Estimates from a network trained on simulations (not simulated directly):

[ML-r²SCAN+rVV10] non-crystalline Li0.59Bi0.41O0.91 (remark: a learned potential made the glass): elastic modulus = 49.5 GPa
[ML-r²SCAN+rVV10] non-crystalline Pb0.47Sn0.32B0.21O1.43 (remark: a learned potential made the glass): elastic modulus = 43.9 GPa
[ML-r²SCAN+rVV10] amorphous Lu86Ti14 oxide (remark: a learned potential made the glass): elastic modulus = 121 GPa
[ML-r²SCAN+rVV10] non-crystalline Ge0.04Se0.96 (remark: a learned potential made the glass): elastic modulus = 11.5 GPa